Approximate values from a learned model for possibly hypothetical materials (not first-principles results):

formula & symmetry & functional & bulk elastic modulus [GPa] \\
\hline
BaY2Ge3O10 & P-1 & ML-r²SCAN+rVV10 & 91 \\
Ta3GeB3Cl6O9 & Cmcm & ML-r²SCAN+rVV10 & 34 \\
Ti3Re3S8O8 & C2/m & ML-r²SCAN+U & 44 \\
MnPt14Ga & Cmmm & ML-r²SCAN & 251 \\
Co3Ir & Cmmm & ML-r²SCAN & 232 \\
Mg4Ag2ZnIn & Pmm2 & ML-r²SCAN & 60 \\
HfZr3CN3 & Pm-3m & ML-r²SCAN & 262 \\
Ba3Ni2As4 & C2/m & ML-r²SCAN & 56 \\
PbLuBi3Si3O13 & P6_3 & ML-r²SCAN & 82 \\
Zr6Ti6VPdO24 & P-1 & ML-r²SCAN+U & 191 \\
Cs4CdCl6 & R-3c & ML-r²SCAN & 16 \\
YNi2B2 & Pmm2 & ML-r²SCAN & 174 \\
Ba18Sr6ScCu3Pd4 & P-31c & ML-r²SCAN & 13 \\
Hf2Zr8MnP5 & I422 & ML-r²SCAN & 142 \\
TaGaC & P2_1/c & ML-r²SCAN & 182 \\
TiMo2Si6 & Fmmm & ML-r²SCAN & 194 \\
LiI & P6_3/mmc & ML-r²SCAN+rVV10 & 22 \\
Cu8PdAl15O32 & C2/m & ML-r²SCAN+U & 202 \\
La4Si2O7Te3 & I4_1/amd & ML-r²SCAN & 82 \\
AlCoSnPt & Pmm2 & ML-r²SCAN & 140 \\
Zr4TaCo3 & Pmm2 & ML-r²SCAN & 132 \\
Y8Au & I4/mmm & ML-r²SCAN & 43 \\
Ba9La2YSc3S18 & Pm & ML-r²SCAN & 52 \\
VCoRuPt & Pmmm & ML-r²SCAN & 236 \\
HfTi5Fe4 & P4/mmm & ML-r²SCAN & 156 \\
Rb3AlB2As2P2 & Pmm2 & ML-r²SCAN+rVV10 & 32 \\
ZrNi2MoW4C3 & P4/mmm & ML-r²SCAN & 299 \\
Ba3SiSe5 & I4/mcm & ML-r²SCAN+rVV10 & 39 \\
RbAgI2 & Cmcm & ML-r²SCAN & 15 \\
PrZr2F11 & Ibam & ML-r²SCAN & 88 \\
ZnSb3O5 & Cmcm & ML-r²SCAN & 50 \\
Sc2Fe3Si3 & Pmmm & ML-r²SCAN & 131 \\